# Predictions of a model fitted to DFT for real and hypothetical materials (not simulated directly)

HoCrPO6 in P-31c by ML-r2SCAN+U and HSE06 => ε$_s$ 16
CdTeS$_2$O$_2$ in P-1, #2 by ML-DFT-r2SCAN => ε$_s$ 13
copper tin oxide Cu$_3$Sn$_2$O$_7$ in Cmc2$_1$, #36 by ML-r2SCANh => ε$_s$ 13
magnesium tin phosphide MgSnP$_2$ in Pca2$_1$, #29 by ML-DFT-r2SCAN => ε$_s$ 11
Mg4Bi2O9 in P-3c1 by ML-r2SCANh => ε$_s$ 11
K$_3$YO$_8$ in I-42m, #121 by ML-DFT-r2SCAN => ε$_s$ 9
CuAlW2N4 in P21212 by ML-DFT-r2SCAN => ε$_s$ 19
SrSiP$_2$O$_8$ in P-31m, #162 by ML-DFT-r2SCAN => ε$_s$ 8